Estimates for ideal, clean interfaces

formula	functional	remark	ideal work of separation [J/m²]
Fm-3m Mg2Si(110) on Pbcn AlTaO4(010)	ML-predicted r2SCAN+rVV10	-	1.25
Im-3m Ta(110) on F-43m BeTe(111)B	ML-predicted r2SCAN+rVV10	this method failed a lab check: work of separation	1.73
cubic Nb3Pt (100) covered by cubic Co (111)	ML-predicted r2SCAN+rVV10	-	4.24
tetragonal LaCuOSe (102) covered by cubic VFeSb (110)	ML-predicted r2SCAN+rVV10	-	1.51
cubic AuZn (111) covered by trigonal HfTe2 (0001)	ML-predicted r2SCAN+rVV10	-	0.71
orthorhombic SrCaSi (001) covered by monoclinic CuAl (10-1)	ML-predicted r2SCAN+rVV10	this method failed a lab check: work of separation	1.85
cubic TiRu (100) covered by cubic Nb (110)	ML-predicted r2SCAN+rVV10	-	4.84
R-3m Pt2Te3(0001) on I4/m Ta4N5(001)	ML-predicted r2SCAN+rVV10	-	1.03
R-3m RbLaO2(10-14) on Fm-3m Mg2Si(110)	ML-predicted r2SCAN+rVV10	-	0.8
tetragonal Ba2CaWO6 (110) covered by tetragonal TiAlN2 (110) [rock salt (100)]	ML-predicted r2SCAN+rVV10	this method failed a lab check: work of separation	2.84
P63/mmc La(0001) on Pm-3m TmIn3(110)	ML-predicted r2SCAN+rVV10	-	2.18
monoclinic ZnWO4 (110) covered by trigonal HfTe2 (0001)	ML-predicted r2SCAN+rVV10	this method failed a lab check: work of separation	0.38
tetragonal Bi2MgO6 (100) covered by tetragonal AuI (001)	ML-predicted r2SCAN+rVV10	-	0.31
cubic Fe (110) covered by orthorhombic VB (111)	ML-predicted r2SCAN+rVV10	-	5.19
Ccce AuSn4(010) on Fm-3m TbAs(100)	ML-predicted r2SCAN+rVV10	-	0.85
cubic RuAl (110) covered by tetragonal FePt (100)	ML-predicted r2SCAN+rVV10	-	3.86
hexagonal VP (10-10) covered by hexagonal WC (10-10)	ML-predicted r2SCAN+rVV10	-	2.91
I4/m Zr5Te4(110) on P4/mmm FePt(100)	ML-predicted r2SCAN+rVV10	-	2.31
hexagonal AlTi4N3 (0001) covered by orthorhombic Nb3B4 (001)	ML-predicted r2SCAN+rVV10	-	4.44
tetragonal ZnF2 (101) covered by orthorhombic NdRhO3 (011)	ML-predicted r2SCAN+rVV10	-	1.48
I4/mmm In(110) on Pm-3m ThRh3(110)	ML-predicted r2SCAN+rVV10	-	3.63
cubic YNi2 (110) covered by hexagonal Cd (10-10)	ML-predicted r2SCAN+rVV10	-	2.53
tetragonal Mo5Si3 (110) covered by cubic Th (100)	ML-predicted r2SCAN+rVV10	-	3.19
Ru(0001) on Nb2C(0001) (anti-CdI2 structure)	ML-predicted r2SCAN+rVV10	this method has passed no lab check, and failed one on pairs that react	5.84